Throughout this document, values are a machine-learned model's estimates of what the named functional would produce, not calculations or measurements. Some random noise has been added.

In this work, the pairing energy (neutral pair from neutral constituents, > 0 is attractive) for Y on Ti's site next to interstitial F in anatase TiO2 (I41/amd) at the ML-HSE06 level is 1.5 eV.
Next is an interface holding an amount of N equivalent to 1/3 ML between Sn (100) and Ta-terminated aluminium diboride-structured TaB2 (0001) (remark: this method has passed no lab check, and failed one on pairs that react), where ML-r²SCAN+rVV10 puts the separation energy per unit area (after relaxation, impurity kept on the side that minimizes the energy) at 2.2 J/m^2.
As for the ErSi/Ge (001) heterointerface hosting the O interstitial (remark: an idealized interface), the bulk-to-interface transfer energy (dopant energy at the best interface site minus that in the semiconductor) with ML-r²SCAN comes out at -2.8 eV.
The ML-r²SCAN data give the segregation energy per atom (most stable interface position minus a position inside the semiconductor) for an extra Zn atom between lattice sites at the SiGe (001) face beneath a layer of Hf5Ge3 (Mn5Si3 type) (remark: an idealized interface) as -2.5 eV.
Question: For a layer of Ir (111) on a substrate of HfO2 (110) (polar orthorhombic hafnia type) with O at 5.5 atoms per nm² sandwiched between them (remark: this method failed a lab check: a work of adhesion's change between two substrates), what is the relaxed separation work (lower of the values for leaving the impurity on the film or on the substrate) in ML-r²SCAN+rVV10? Answer: 1.0 J/m^2.
The binding energy of the complex (neutral defects, positive if bound) obtained with ML-HSE06 for the Ti interstitial paired with the S interstitial in hexagonal BN is about 4.2 eV.
The predicted binding energy (positive if they attract) (between neutral defects) for the Ru-Pd pair (Ru_Si–Pd_Ge) in zincblende SiGe (F-43m, cubic, an ordered alloy), using ML-HSE06, is 0.1 eV.
The ML-r²SCAN relaxed work of adhesion for the Li (110)-on-ζ-Fe2N-structured Mo2C (111) interface carrying N impurities at 5.1e14 cm⁻² (remark: not checked against measurements) is about 2.9 J/m^2.
